Ca-Ni-In compound Ca₄Ni₃In₁₆ [Pmm2] | ML-r2SCAN | formation energy per atom: -0.35 eV atom⁻¹
Ag2ZnGeS4 [Pmn21], Nd on Ge's site | ML-r2SCAN with HSE06 band edges (remark: further charges may be stable; 4f levels left out) | acceptor ionization energy (0/-): 0.35 eV
C₁₄H₁₂NaBr₄O₄ [C2/c] | ML-r2SCAN+rVV10 | shear modulus: 6.0 GPa
GaAs0.125P0.5625Sb0.3125/Ge0.90625Sn0.09375 on Si(001) | ML-HSE06 + SOC (remark: this method failed a lab check) | valence band offset of the first layer with respect to the second layer: -0.55 eV
Li-Rh-In compound LiRhIn₂ [Fm-3m] | ML-r2SCAN | shear modulus: 40.2 GPa
AgMg(110) coating on MgWO₄(010) (wolframite structure) | ML-r2SCAN+rVV10 (remark: this method failed a lab check) | work of separation (WoS): 0.71 J m-2
CdS₀.₀₆₂₅Te₀.₉₃₇₅/InAs₀.₄₃₇₅P₀.₃₇₅Sb₀.₁₈₇₅ heterostructure, pseudomorphic on CdTe(110) | ML-HSE06 + SOC (remark: this method failed a lab check) | valence band offset of the first layer with respect to the second layer: -0.43 eV
Ba3Ag6Sn3GeTe9Se4 [P-1] | ML-r2SCAN+rVV10 (remark: without LO-TO splitting) | ω_max(Γ): 234 cm^-1
F₁₂GeH₁₂HfO₄ [P4mm] | ML-r2SCAN+rVV10, without spin-orbit coupling, over all directions | average electron effective mass: 0.80 m_e
CdIn2O4 [Pna21] | ML-r2SCANh | static dielectric constant ε0: 13.6
As₂Mn₂O₃ [C2/m], (201) slab | ML-r2SCAN | surface energy γ: 0.36 J m-2
AgCdNaSe₄Sn [Pc], temperature: 300 | ML-r2SCAN | κL (avg., isotopically pure, 300 K, r2SCAN-BTE): 0.58 W/(m K)